# Properties predicted by machine learning for real and hypothetical materials (not simulated directly)

ZrIr2 on diamond(111) / ML-r2SCAN / interface energy per unit area 3.5 J/m²
Lu0.8Ga0.2O1.5/4H-SiC insulator-semiconductor interface / ML-r2SCAN with hybrid band edges (remark: a learned potential made the glass; this method failed a lab check) / conduction band offset (Lu0.8Ga0.2O1.5 minus 4H-SiC) -0.1 eV
Nb3Sb contact to Ge (110) / ML-r2SCAN with HSE06 band edges (remark: this method failed a lab check) / E_c − E_F at the interface 0.5 eV
BaO-ended BaZrO3 (001) with a Sr (111) overlayer / ML-r2SCAN+rVV10 (remark: this method failed a lab check) / work of separation 0.7 J/m²
Fe13Co3 (P4/mmm) / ML-r2SCAN, quasi-harmonic to first order / mean linear thermal expansion coefficient at 300 K from r2SCAN 10 ×10⁻⁶ K⁻¹
Ho2Ti5Tl6Os4Pd (R-3m, no. 166) / ML-r2SCAN / plasma frequency ω_p 2.4 eV
Ti3Tc(210) surface (P4/mmm, no. 123) / ML-r2SCAN / electron work function 3.8 eV
VCdAg3HgSe6 (C222, no. 21) / ML-HSE06 / estimated VBM–CBM gap 0.8 eV